Formula  Symmetry  System  Functional  Migration energy barrier [eV]
Be19B2C9  P63mc  C vacancy migration, path: the easiest  ML-r2SCAN on a learned potential's paths  3.42
Pd5B3  P1  B vacancy migration, path: the easiest  ML-r2SCAN on a learned potential's paths  0.99
Ca2Sc2O5  P-1  O interstitial migration, ion charge: -2, path: the easiest  ML-HSE06 on a learned potential's paths  0.95
Sr3SmScO6  R-3c  Sr interstitial migration, ion charge: 2, path: the easiest  ML-r2SCAN on a learned potential's paths  0.47
TaMn  Fd-3m  Ta vacancy migration, path: the easiest  ML-r2SCAN on a learned potential's paths  1.21
Ca3(BH4)3(BO3)  Cmc21  Ca migration by the vacancy mechanism, charge: 2, path: the easiest  ML-HSE06 on a learned potential's paths  1.34
FeScTaO5  P21/c  Sc vacancy migration, ion charge: 2, path: the easiest  ML-HSE06 on a learned potential's paths  2.04
Mn2GaC  R3m  Mn vacancy migration, path: the easiest  ML-r2SCAN on a learned potential's paths  2.41
CdGa2MnAs4  Pm  As migration by the interstitial mechanism, path: the easiest  ML-r2SCAN+rVV10 on a learned potential's paths  0.44
PmAu2Ge2  I4/mmm  Pm vacancy migration, path: the easiest  ML-r2SCAN on a learned potential's paths  2.91
CdBeSe2  Pmc21  Be vacancy migration, ion charge: 2, path: the easiest  ML-r2SCAN on a learned potential's paths  1.27
La4Zr5  Pbam  La vacancy migration, path: the easiest  ML-r2SCAN on a learned potential's paths  0.49